Rough figures, taken from calculations and perturbed at random.

For a hexagonal ZnS (10-10) [4H polytype]/AlAs (110) stack, approximate r2SCAN+rVV10 gives the interface separation energy as about 0.4 J m⁻².
For a system consisting of monolayer antimonene contacted by NiAl (110), the approximate r2SCAN+rVV10 work of separation without relaxation is about 0.94 J m⁻².
In approximate DFT-r2SCAN, the impurity energy at the interface relative to the Si interior associated with In_Ge or In_Si at the Si0.5Ge0.5/Si(111) interface (0.65×10¹⁴ cm⁻²) (remark: the alloy is an ordered stand-in) is -0.08 eV.
If you need the hole Schottky barrier for monolayer GaTe on TiC(100) (remark: this method failed a lab check: a barrier's change between two contacts, against spectra), approximate r2SCAN+rVV10 with HSE06 band edges gives about 1.24 eV.
For a complex of Mg incorporated on the Hf sublattice and an interstitial F atom (Mg_Hf–F_i) in monoclinic hafnium(IV) oxide (P2_1/c, no. 14) (remark: Mg_Hf–F_i can rearrange into a lower defect; F_i can rearrange into a lower defect), approximate PBE0 gives the pairing energy for Mg_Hf²⁻ + F_i⁻ ⇌ (Mg_Hf-F_i)³⁻ (> 0 is attractive) as about 0.09 eV.
The approximate DFT-r2SCAN value of the vacancy–solute binding energy (positive values indicate attraction) for Ta-vacancy-assisted migration of Ta-site Pd in bcc elemental tantalum (Im-3m, no. 229) is about 0.25 eV.
The approximate r2SCAN+rVV10 with HSE06 band edges data give the conduction-band offset (top layer minus the bottom layer) for the ZrNCl/BiClTe vdW heterojunction as about 0.0 eV.
For the metastable charge-state transition level (−/0) under the CBM of a complex of F incorporated on the O sublattice and the O vacancy (F_O–V_O) in alpha-quartz germanium(IV) oxide, approximate DFT-HSE06 yields 0.78 eV.
Entry for C-vacancy-assisted migration of C-site N in diamond-cubic carbon (Fd-3m, no. 227, 1- charge state, unpaired electrons: 2) (remark: If the spin changes on the way, to 0 unpaired electrons, the barrier in r2SCAN could be as low as 5.76 eV; If the spin changes on the way, to 0 unpaired electrons, the barrier in HSE06 could be as low as 6.05 eV, or lower if opposite spins part): approximate DFT-HSE06 3D migration energy barrier Em = 7.16 eV.
Approximate DFT-HSE06 | S in place of Ge or Si at the interface of Ge on Si(001) (1.69×10¹⁴ per cm²) | impurity energy at the interface relative to the Si interior | about 0.03 eV
Applied to the Al0.3125In0.6875As/Al0.625In0.375As heterojunction, (001) orientation, at the in-plane lattice constant of InP, approximate HSE06 with spin–orbit coupling gives the valence-band offset (first layer minus the second layer) as 0.16 eV.
